Q: What does ML-r2SCAN+U shifted to the HSE06 gap give for V$_2$ZnSrO$_6$ (#8)?
A: The photon energy hν at the 1 per micron onset of direct absorption is 2.91 eV.

Task: estimate the ML-r2SCAN+U shifted to the HSE06 gap result for Mn$_4$OF$_{11}$ (#1).
Answer: photon energy hν at the 1 per micron onset of direct absorption 2.15 eV

Task: estimate the ML-r2SCAN+U+rVV10 shifted to the HSE06 gap result for CaRb$_2$Br$_6$ (#71).
Answer: photon energy hν at the 1 per micron onset of direct absorption 2.92 eV

Task: estimate the ML-r2SCAN shifted to the HSE06 gap + SOC result for Ag$_2$RbNaTe$_2$ (#164).
Answer: photon energy hν at the 1 per micron onset of direct absorption 0.90 eV

Q: What does ML-r2SCAN+U shifted to the HSE06 gap give for FeCr3O8 (P-1)?
A: The photon energy hν at the 1 per micron onset of direct absorption is 2.10 eV.

Q: What does ML-r2SCAN+U shifted to the HSE06 gap give for MnRb$_2$F$_5$ (#130)?
A: The photon energy hν at the 1 per micron onset of direct absorption is 5.27 eV.

Q: What does ML-r2SCAN shifted to the HSE06 gap give for CaGeIrO6 (P-31c)?
A: The photon energy hν at the 1 per micron onset of direct absorption is 1.91 eV.

Q: What does ML-r2SCAN shifted to the HSE06 gap give for Cu$_2$AgAuF$_8$ (#97)?
A: The photon energy hν at the 1 per micron onset of direct absorption is 2.44 eV.

Task: estimate the ML-r2SCAN+U+rVV10 shifted to the HSE06 gap result for PuCuRbI$_6$ (#5).
Answer: photon energy hν at the 1 per micron onset of direct absorption 1.15 eV

Q: What does ML-r2SCAN+rVV10 shifted to the HSE06 gap give for C6S3N2O9F12 (C2/m)?
A: The photon energy hν at the 1 per micron onset of direct absorption is 6.10 eV.

Q: What does ML-r2SCAN+rVV10 shifted to the HSE06 gap give for C$_{10}$H$_{24}$MgI$_2$O$_4$S$_2$ (#2)?
A: The photon energy hν at the 1 per micron onset of direct absorption is 5.10 eV.

Q: What does ML-r2SCAN+U shifted to the HSE06 gap give for Pt$_2$NiZnO$_4$ (#22)?
A: The photon energy hν at the 1 per micron onset of direct absorption is 1.88 eV.

Task: estimate the ML-r2SCAN+rVV10 shifted to the HSE06 gap result for InGa2N3 (Imm2).
Answer: photon energy hν at the 1 per micron onset of direct absorption 1.94 eV

Q: What does ML-r2SCAN+U shifted to the HSE06 gap give for Si$_2$MnCr$_2$Se$_8$ (#14)?
A: The photon energy hν at the 1 per micron onset of direct absorption is 1.69 eV.

Q: What does ML-r2SCAN shifted to the HSE06 gap + SOC give for Zn$_2$PbK$_3$F$_9$ (#164)?
A: The photon energy hν at the 1 per micron onset of direct absorption is 5.48 eV.

Task: estimate the ML-r2SCAN shifted to the HSE06 gap result for ZnLaB$_3$O$_7$ (#67).
Answer: photon energy hν at the 1 per micron onset of direct absorption 6.45 eV

Q: What does ML-r2SCAN shifted to the HSE06 gap give for Ca3TiGeO7 (Cmc21)?
A: The photon energy hν at the 1 per micron onset of direct absorption is 4.96 eV.

Q: What does ML-r2SCAN shifted to the HSE06 gap give for Zn$_2$CaCs$_3$F$_9$ (#164)?
A: The photon energy hν at the 1 per micron onset of direct absorption is 8.09 eV.

Q: What does ML-r2SCAN+rVV10 shifted to the HSE06 gap give for SrNaPS$_4$ (#11)?
A: The photon energy hν at the 1 per micron onset of direct absorption is 4.07 eV.

Q: What does ML-r2SCAN+rVV10 shifted to the HSE06 gap give for C$_2$H$_8$Br$_3$MnNO (#2)?
A: The photon energy hν at the 1 per micron onset of direct absorption is 4.92 eV.

Q: What does ML-r2SCAN shifted to the HSE06 gap give for Pb$_4$Au$_4$ZrHf$_2$ (#121)?
A: The photon energy hν at the 1 per micron onset of direct absorption is 1.10 eV.

Q: What does ML-r2SCAN+U shifted to the HSE06 gap give for CaUGe2O7 (C2)?
A: The photon energy hν at the 1 per micron onset of direct absorption is 3.43 eV.

Task: estimate the ML-r2SCAN+rVV10 shifted to the HSE06 gap result for BaPb$_3$F$_{18}$P$_2$ (#12).
Answer: photon energy hν at the 1 per micron onset of direct absorption 6.90 eV

Q: What does ML-r2SCAN+rVV10 shifted to the HSE06 gap give for Ta8H22Al2F2N2O8P2 (P-1)?
A: The photon energy hν at the 1 per micron onset of direct absorption is 1.87 eV.

Q: What does ML-r2SCAN shifted to the HSE06 gap give for Pt$_2$Sr$_3$O$_6$ (#15)?
A: The photon energy hν at the 1 per micron onset of direct absorption is 3.75 eV.

Q: What does ML-r2SCAN shifted to the HSE06 gap give for PaMg$_2$AsO$_8$ (#36)?
A: The photon energy hν at the 1 per micron onset of direct absorption is 4.33 eV.

Task: estimate the ML-r2SCAN shifted to the HSE06 gap + SOC result for Pb$_2$FrF$_5$ (#139).
Answer: photon energy hν at the 1 per micron onset of direct absorption 4.20 eV

Task: estimate the ML-r2SCAN+rVV10 shifted to the HSE06 gap result for RbAgThCl6 (P-31c).
Answer: photon energy hν at the 1 per micron onset of direct absorption 5.46 eV

Task: estimate the ML-r2SCAN shifted to the HSE06 gap result for Mg$_2$SrO$_3$ (#71).
Answer: photon energy hν at the 1 per micron onset of direct absorption 5.41 eV

Q: What does ML-r2SCAN+U shifted to the HSE06 gap give for Zn$_3$MgFr$_4$F$_{12}$ (#166)?
A: The photon energy hν at the 1 per micron onset of direct absorption is 7.62 eV.

Task: estimate the ML-r2SCAN+rVV10 shifted to the HSE06 gap result for Sn$_2$MgHfCs$_2$ (#115).
Answer: photon energy hν at the 1 per micron onset of direct absorption 0.91 eV

Q: What does ML-r2SCAN+U shifted to the HSE06 gap give for Mg$_6$HF$_{11}$ (#145)?
A: The photon energy hν at the 1 per micron onset of direct absorption is 8.46 eV.